# Values estimated by a neural network (not first-principles results)

formula, space group, system, theory, remark, result
rhombohedral Mg8Al10O5(BO3)12, #160, vacant O site, ML-DD-RSH-CAM, further charges may be stable, acceptor ionization energy (-/0) 8.57 eV
monoclinic PdAu8In2, #12, -, ML-r²SCAN, -, formation enthalpy -0.13 eV atom⁻¹
a-Zn0.52Si0.25W0.23O1.71, -, -, ML-r²SCAN+rVV10, a learned potential made the glass, E-modulus 60 GPa
L12 ScRh3 (111)/cubic SrO (100) Schottky contact, -, -, ML-r²SCAN+rVV10 with HSE06 band edges, this method failed a lab check, Schottky barrier Φ_n 1.60 eV
NiTi/amorphous ZrO2 stack, -, -, ML-r²SCAN, a learned potential made the glass, unrelaxed work of separation 3.72 J m⁻²
K2Zn3S4, Ibam, -, ML-r²SCAN, -, "average lattice thermal conductivity κ_L at 300 K without isotope scattering (Boltzmann transport equation, r2SCAN) 1.37 W/(m K)"
a-Ga0.82Al0.18Ox, -, -, ML-r²SCAN+rVV10, a learned potential made the glass, mass per unit volume 4.90 g cm⁻³
triclinic Ba3Te4O11, #2, -, ML-r²SCAN, -, formation enthalpy -1.94 eV atom⁻¹
monoclinic Ga2SnO3, #4, -, ML-r²SCAN+rVV10, -, estimated electronic band gap 0.00 eV
CrB-type NiB (010) on an orthorhombic AlGaN2 (010) [wurtzite (10-10)] substrate, -, -, ML-r²SCAN+rVV10, this method failed a lab check, work of separation (WoS) 1.93 J m⁻²
cubic Sc4Bi3Sb, #221, -, ML-r²SCAN+rVV10, -, estimated electronic band gap 0.00 eV
rhombohedral trinickel bis(orthophosphate), #166, -, ML-r²SCAN+U, -, G-modulus 84 GPa
hexagonal CrIr3, #194, -, ML-GGA-PBEsol, -, ρ(300 K) 12.5 uOhm cm
Pb (001)–rutile-type GeO2 (100) interface, -, -, ML-r²SCAN+rVV10 with HSE06 band edges, -, Schottky barrier Φ_n -0.32 eV
Tb2Bi2Te5, P-3m1, (10-11) surface, ML-r²SCAN+rVV10, -, work function 4.52 eV
cubic Ra2PuUCu2NiO9, #225, -, ML-r²SCAN+U, -, hole effective mass 3.9 m₀
Na (110)–AlF3 (11−20) interface, -, -, ML-r²SCAN+rVV10 with HSE06 band edges, -, Schottky barrier Φ_n 1.48 eV
triclinic C20H42Te2, #2, -, ML-r²SCAN+rVV10, -, CBM effective mass 2.59 m₀
monoclinic FPd6Bi, #12, -, ML-r²SCAN, -, intraband plasma frequency 3.26 eV
triclinic C12H12CoNb10O10Se2, #2, -, ML-r²SCAN+rVV10, -, G-modulus 25.8 GPa
AlY/amorphous HfO2 stack, -, -, ML-r²SCAN, a learned potential made the glass; this method failed a lab check, metal gate effective work function 3.31 eV
"crystalline Nb3AlN4/amorphous HfO2 stack, with 2 interfacial O atoms per nm²", -, -, ML-r²SCAN, a learned potential made the glass; this method failed a lab check, metal gate effective work function 3.92 eV
β-(AlxGa1−x)2O3 (x = 0.625)–β-Al1.5In0.25Ga0.25O3 heterointerface on β-Al0.25Ga1.75O3(010), -, -, an ML model of a dielectric-dependent hybrid with spin–orbit coupling, this method failed a lab check, conduction band lineup (β-Al1.5In0.25Ga0.25O3 measured from β-Al1.25Ga0.75O3) -0.36 eV
orthorhombic Na4Cu2Te2S, #63, (110) face, ML-r²SCAN, -, E_vac − E_VBM 3.79 eV
rhombohedral ordered Sr0.5Ca1.5Sn0.5Ge0.5, #166, -, ML-HSE, -, estimated electronic band gap 0.86 eV
a-Si0.71Sc0.15Ti0.14O1.93, -, -, ML-r²SCAN, a learned potential made the glass, estimated E_gap (incl. tail states) 3.44 eV
trigonal Nb2MoTe4, #147, (0001) face, ML-r²SCAN, -, work function 4.41 eV
crystalline IrN on amorphous Al2O3 with 2 O/nm² between them, -, -, ML-r²SCAN, a learned potential made the glass; this method failed a lab check, metal gate effective work function 5.16 eV
cubic Ge (100) deposited on L-Mg2NF (101), -, -, ML-r²SCAN+rVV10 with HSE06 band edges, -, valence band lineup (Ge measured from Mg2NF) 2.14 eV
"Pnnm FeSe2(010) on P-4m2 AlInAs2(100) [zincblende (110)], fit 2", -, -, ML-r²SCAN+rVV10 with HSE06 band edges, -, valence band lineup (FeSe2 measured from AlInAs2) 0.17 eV
PdS2 monolayer/Rh (111) interface, -, -, ML-r²SCAN+rVV10, -, unrelaxed work of separation W_sep 2.08 J m⁻²
monoclinic RbAgBe2F6, #15, -, ML-HSE, -, estimated electronic band gap 5.27 eV